Estimated by a model fitted to DFT

compound, symmetry, system, theory, result
rutile TiO2, -, fluorine in place of one oxygen atom paired with substitutional nitrogen on the oxygen sublattice, ML-estimated HSE06, pair binding energy (F_O(0) + N_O(-1) → F_O–N_O(-1)) -0.02 eV
monoclinic HfO2, -, Sc on the Hf sublattice and P on the Hf sublattice side by side, estimated HSE06, binding energy (positive if they attract) (P_Hf(+1) + Sc_Hf(+1) → P_Hf–Sc_Hf(+2)) 0.52 eV
4H-SiC, P63mc, Al on C's site next to N on C's site, ML-predicted HSE06, defect-pair binding energy for Al_C(-1) + N_C(+1) → Al_C–N_C(0) 0.74 eV
monoclinic ZrO2, -, complex of substitutional Ta on the Zr sublattice and W on the Zr site, ML-predicted HSE06, energy released by the reaction Ta_Zr(0) + W_Zr(-1) → Ta_Zr–W_Zr(-1) 0.15 eV
quartz (SiO2), P3221, 1NN complex of the Be_Si substitutional defect with the Se-on-O substitution, ML-estimated HSE06, binding energy of the neutral pair 4.3 eV
alpha-GaN, -, nearest-neighbor pair of a C_i interstitial and calcium replacing a gallium atom, surrogate HSE06, pair binding energy for a Fermi level at the conduction band's bottom 0.35 eV
CuAu-I ordered InGaAs2, P-4m2, "Lu on Ga's site next to Sc on Ga's site, an ordered alloy", surrogate HSE06, binding energy for all-neutral constituents -0.02 eV
β-Si3N4, -, indium on the silicon site next to scandium in place of one silicon atom, estimated HSE06, binding energy of the pair in charge state +1 0.42 eV
CaF2, Fm-3m, complex of Li at a Ca site and Y on the Ca site, ML-estimated HSE06, binding energy when E_F lies at the conduction band's bottom -0.13 eV
tetragonal SrTiO3, -, La on Ti's site next to Lu on Ti's site, ML-predicted HSE06, binding energy associated with La_Ti(+1) + Lu_Ti(-1) → La_Ti–Lu_Ti(0) 0.02 eV
rutile SnO2, P42/mnm, Hf_Sn substitutional defect and Nb occupying one Sn site side by side, ML-estimated HSE06, binding energy (Fermi level at mid-gap) 0.16 eV
bulk hexagonal BN, -, 1NN complex of substitutional Al on the B site with a single Y atom replacing B, ML-estimated HSE06, neutral complex dissociation energy 0.28 eV